Estimates, from a fitted model

For each compound: ML-estimated band gap [eV]; ML-estimated ε_∞; ML-estimated melting temperature [kelvin]; ML-estimated total thermal conductivity [W/(m K)]; ML-estimated bulk modulus [GPa]
Mn$_{0.75}$V$_{0.25}$O$_{2.16}$H$_{0.32}$ 1.64, 4.99, 1200, 2.79, 73
LaHV$_{2}$O$_{7}$·3H$_{2}$O (Aea2) 3.42, 3.31, 760, 1.73, 43
Sb$_{6}$Ni(GeS$_{7}$)$_{2}$ 1.44, 9.6, 850, 0.98, 30
Ce$_{4}$Er$_{5}$YBe$_{2}$O$_{17}$ 3.19, 3.85, 2200, 2.04, 150
GaSb$_{0.5}$P$_{0.5}$ 1.46, 11.5, 1100, 11.1, 73
Be$_{0.75}$Ca$_{0.25}$TeCO$_{5}$ (Pbca) 4.61, 3.16, 1000, 1.88, 41
H$_{0.04}$Na$_{0.96}$AsSe$_{2}$ 1.79, 6.9, 660, 0.88, 20
Rb$_{2}$Cd$_{7}$Sn$_{2}$Se$_{2}$S$_{10}$ 2.26, 5.1, 1200, 0.78, 31
IrAs$_{0.5}$Si$_{0.5}$Te 0.81, 16.3, 1600, 6.2, 150
LaZnP$_{0.5}$As$_{0.5}$O 1.51, 8.6, 1900, 2.85, 80
As$_{0.048}$Ni$_{0.952}$O 3.76, 5.2, 2000, 15.3, 190
Na$_{2}$Mg$_{3}$Te$_{4}$ 2.88, 5.1, 1100, 1.28, 26
V$_{0.51}$Mo$_{0.49}$O$_{2}$ 0.65, 7.9, 1700, 5.5, 200
LiTi$_{2}$BiTe$_{6}$ 0.11, 17.1, 1100, 0.70, 33
ZnP$_{0.03}$I$_{0.03}$O 3.36, 3.66, 1900, 9.4, 130
CeBiP2O8 3.32, 3.36, 1500, 2.16, 90
ScMnPO 0.78, 9.1, 1700, 4.93, 100
NbS1.84Ti0.16 0.08, 17.8, 1700, 2.78, 100
Sn(HgS$_{2}$)$_{2}$ 1.91, 7.2, 940, 0.77, 38
MoO4Zn2 1.39, 5.0, 1500, 3.77, 150
Lu2Be2GeO7 5.91, 3.40, 2000, 4.73, 180
Ba$_{2}$As$_{3}$HO$_{9}$ 4.79, 3.03, 1100, 1.53, 51
PrSbSe2O 0.92, 15.6, 1300, 1.44, 59
InSb$_{0.98}$N$_{0.02}$ 0.13, 15.4, 790, 7.3, 48